Read every value below as a machine-learned estimate of what the stated method would give, not as a calculation or measurement. Some random noise has been added.

In ML-predicted r2SCAN+rVV10, the relaxed adhesion energy (work per area to split the interface, minimized over which surface keeps the impurity) associated with Sb(0001)/B-ended aluminium diboride-type ScB2(11-21) with Zr at an areal density of 5.7 nm^-2 between film and substrate (remark: this method has passed no lab check, and failed one on pairs that react) is 1.7 J/m^2.
For a film of Cu(111) on M′-fergusonite-type YTaO4(010) with 4.7e14 Mg atoms per square centimetre at the interface (remark: this method failed a lab check: a work of adhesion's change between two substrates), ML-predicted r2SCAN+rVV10 gives the relaxed separation energy per unit area as 0.9 J/m^2.
Modelling the interface between Mo(110) and rock salt-type LiF(001) containing Al impurities at 1.3e15 cm⁻² (remark: this method failed a lab check: a work of adhesion's change between two substrates) with ML-predicted r2SCAN+rVV10, one finds that the relaxed separation work is 0.6 J/m^2.
For the work of separation for a layer of Cu(001) on a substrate of rutile-type MgF2(110) with an amount of N equivalent to 0.31 ML sandwiched between them (remark: not checked against measurements), the ML-predicted DFT (r2SCAN) value is about 0.04 J/m^2.
The ML-predicted DFT (r2SCAN) result for the interfacial work of separation (both surfaces relaxed, impurity retained by the one that binds it more strongly) of CuAl2-type Ni2B(101) coated with Sn(100), with 7.5 atoms of N per square nanometre at the boundary (remark: not checked against measurements) is about 0.85 J/m^2.
With the ML-predicted DFT (r2SCAN) functional, the work of separation after relaxation for a layer of W(110) on a substrate of Si-ended FeSi-type CoSi(111) with O at 5.0 atoms per nm² sandwiched between them (remark: not checked against measurements) works out to 2.4 J/m^2.
For the relaxed separation energy per unit area of a film of Au(001) on caesium chloride-type RuSi(110) with Si at an areal density of 8.4 nm^-2 at the interface (remark: not checked against measurements), ML-predicted DFT (r2SCAN) yields about 1.96 J/m^2.
The short answer is that the ML-predicted r2SCAN+rVV10 impurity-modified work of separation for the Cu(111)/scheelite-type HfGeO4(001) junction incorporating 1/4 ML of C (remark: this method failed a lab check: a work of adhesion's change between two substrates) is about 0.74 J/m^2.
